Surrogate-model predictions

Formula	Method	Remark	Work of separation [J/m²]
Pm-3m ScPt(110) on C2/c Y2SiO5(20-1)	surrogate r2SCAN+rVV10	this method failed a lab check: work of separation	1.48
K2O(111) [Fm-3m] with a Ta5N6(0001) [P6_3/mcm] overlayer	surrogate r2SCAN+rVV10	this method failed a lab check: work of separation	1.45
P4/mmm FePt(101) on I4/mcm Ta5Ge3(110)	surrogate r2SCAN+rVV10	-	3.95
Pt(100) [Fm-3m] with an YIr2(111) [Fd-3m] overlayer	surrogate r2SCAN+rVV10	-	4.94
Sr2Ge(010) [Pnma] with an Ir(111) [Fm-3m] overlayer	surrogate r2SCAN+rVV10	this method failed a lab check: work of separation	3.1
KAlF4(001) [P4/mbm] with a MoO2(001) [P4_2/mnm] overlayer	surrogate r2SCAN+rVV10	this method failed a lab check: work of separation	0.33
P6/mmm MgB2(10-11) on Cmcm V2B3(010)	surrogate r2SCAN+rVV10	-	4.15
Nb(110) [Im-3m] with a MoO2(101) [P4_2/mnm] overlayer	surrogate r2SCAN+rVV10	-	3.83
NiB(110) [Cmcm] with a ZrRh3(100) [Pm-3m] overlayer	surrogate r2SCAN+rVV10	-	4.03
Pnma TiSi(001) on Fm-3m Pd(110)	surrogate r2SCAN+rVV10	-	4.15
Sb2Te3(0001) [R-3m] with a TiGa3(112) [I4/mmm] overlayer	surrogate r2SCAN+rVV10	this method failed a lab check: work of separation	0.77
AlInP2(112) [P-4m2] [zincblende (110)] with a Nb2Se9(001) [P-1] overlayer	surrogate r2SCAN+rVV10	-	0.39
KPrO2(0001) [R-3m] with an Er(0001) [P6_3/mmc] overlayer	surrogate r2SCAN+rVV10	this method failed a lab check: work of separation	0.35
Si3N4(10-10) [P6_3/m] with a BiTi8O7(010) [Cmmm] overlayer	surrogate r2SCAN+rVV10	this method failed a lab check: work of separation	2.68
Pnma SrNbO3(100) on I4/mmm TiH2(101)	surrogate r2SCAN+rVV10	-	1.59
Pm-3m LaCd(100) on P21/c Pt5Se4(001)	surrogate r2SCAN+rVV10	-	3